Estimates for ideal, clean interfaces

When a Ru2Si(010) [Pnma]/cadmium diphosphide (110) [Pna2_1] stack is calculated with surrogate r²SCAN+rVV10 (remark: this method failed a lab check: work of separation), the work of separation is 2.09 J/m². We ran surrogate r²SCAN+rVV10 on a ScPt(111) [Pm-3m]/zirconia(111) [Fm-3m] stack (remark: this method failed a lab check: work of separation) and found that its work of separation is 1.42 J/m². We ran surrogate r²SCAN+rVV10 on rhodium(001) on anti-anatase-type dimolybdenum nitride (100) (remark: this method has passed no lab check, and failed one on pairs that react) and found that its work of separation is 4.34 J/m². When a Mn2Au(110) [I4/mmm]/molybdenum mononitride (10-10) [P6_3mc] stack is calculated with surrogate r²SCAN+rVV10, the work of separation is 2.87 J/m². When I4/mcm Mo2B(211) on Pm-3m RbAu(100) is calculated with surrogate r²SCAN+rVV10 (remark: this method failed a lab check: work of separation), the work of separation is 1.43 J/m². When Fd-3m LiGa(110) on I4/mmm MoSi2(101) is calculated with surrogate r²SCAN+rVV10, the work of separation is 2.04 J/m². We ran surrogate r²SCAN+rVV10 on Immm V3B4(001) on Fm-3m PrN(100) (remark: this method failed a lab check: work of separation) and found that its work of separation is 2.36 J/m². When a hafnium triselenide (001) [P2_1/m]/lanthanum aluminate (01-12) [R-3c] stack is calculated with surrogate r²SCAN+rVV10, the work of separation is 0.41 J/m². When a zirconium digermanide (001) [Cmcm]/bismuth oxyfluoride (001) [P4/nmm] stack is calculated with surrogate r²SCAN+rVV10 (remark: this method failed a lab check: work of separation), the work of separation is 1.02 J/m². When a PtCoO2(0001) [R-3m]/rubidium sulfide (111) [Fm-3m] stack is calculated with surrogate r²SCAN+rVV10 (remark: this method failed a lab check: work of separation), the work of separation is 1.18 J/m². We ran surrogate r²SCAN+rVV10 on an YAg(111) [Pm-3m]/Ti3Ge(110) [I-4] stack and found that its work of separation is 2.35 J/m². When a silver(110) [Fm-3m]/nickel monoaluminide (110) [Pm-3m] stack is calculated with surrogate r²SCAN+rVV10, the work of separation is 2.52 J/m². When a ThIr5(0001) [P6/mmm]/tantalum disilicide (0001) [P6_422] stack is calculated with surrogate r²SCAN+rVV10, the work of separation is 5.84 J/m². We ran surrogate r²SCAN+rVV10 on a scandium monosilicide (010) [Cmcm]/potassium sulfide (110) [Fm-3m] stack (remark: this method failed a lab check: work of separation) and found that its work of separation is 0.63 J/m². We ran surrogate r²SCAN+rVV10 on lithium(110) on Al-terminated aluminium diboride-type aluminum diboride (0001) (remark: this method has passed no lab check, and failed one on pairs that react) and found that its work of separation is 1.55 J/m². We ran surrogate r²SCAN+rVV10 on La(001) on SnO2-ended BaSnO3(001) (cubic perovskite structure) (remark: this method failed a lab check: a work of adhesion's change between two substrates) and found that its work of separation is 2.74 J/m². We ran surrogate r²SCAN+rVV10 on a Hf3Si2(111) [P4/mbm]/molybdenum diphosphide (010) [Cmc2_1] stack and found that its work of separation is 3.52 J/m². We ran surrogate r²SCAN+rVV10 on a dizirconium silicide (001) [I4/mcm]/iridium oxide (100) [P4_2/mnm] stack and found that its work of separation is 6.38 J/m². When a thallium bismuth sulfide (0001) [R-3m]/Sr2SnS4(100) [Ama2] stack is calculated with surrogate r²SCAN+rVV10, the work of separation is 0.55 J/m². We ran surrogate r²SCAN+rVV10 on a ScRh3(110) [Pm-3m]/tungsten(110) [Im-3m] stack and found that its work of separation is 5.39 J/m². When a dicobalt boride (101) [I4/mcm]/Ca4Bi2O(001) [I4/mmm] stack is calculated with surrogate r²SCAN+rVV10 (remark: this method failed a lab check: work of separation), the work of separation is 1.56 J/m². When Pm-3m ScPt3(100) on I4/mmm Th2N2Te(101) is calculated with surrogate r²SCAN+rVV10 (remark: this method failed a lab check: work of separation), the work of separation is 1.6 J/m². When a palladium monogermanide (011) [Pnma]/holmium monotelluride (100) [Fm-3m] stack is calculated with surrogate r²SCAN+rVV10, the work of separation is 1.49 J/m². When Ca(111) on AlN(10−10) (wurtzite structure) is calculated with surrogate r²SCAN+rVV10 (remark: this method failed its lab check), the work of separation is 1.76 J/m². When a bismuth iridate (100) [Fd-3m]/BaAg5(11-21) [P6/mmm] stack is calculated with surrogate r²SCAN+rVV10, the work of separation is 1.85 J/m². We ran surrogate r²SCAN+rVV10 on P6/mmm VB2(10-12) on Pn-3m SiC2N4(100) (remark: this method failed a lab check: work of separation) and found that its work of separation is 1.56 J/m². We ran surrogate r²SCAN+rVV10 on a LaNi2(100) [Fd-3m]/calcium metaantimonate (10-12) [P-31m] stack (remark: this method failed a lab check: work of separation) and found that its work of separation is 3.86 J/m². We ran surrogate r²SCAN+rVV10 on a Sr2Sn(100) [Pnma]/magnesium silicon nitride (010) [Pna2_1] stack and found that its work of separation is 1.11 J/m². When an InGaAs2(100) [P-4m2] [zincblende (110)]/copper aluminum oxide (01-12) [R-3m] stack is calculated with surrogate r²SCAN+rVV10, the work of separation is 0.77 J/m². We ran surrogate r²SCAN+rVV10 on a TiGa3(101) [I4/mmm]/nickel germanide (001) [Pnma] stack and found that its work of separation is 2.76 J/m². We ran surrogate r²SCAN+rVV10 on F-43m BAs(110) on Pbam PbZrO3(100) and found that its work of separation is 0.71 J/m². When a HZO(001) [P-1] [baddeleyite (001)]/silicon nitride (10-10) [P6_3/m] stack is calculated with surrogate r²SCAN+rVV10, the work of separation is 2.76 J/m².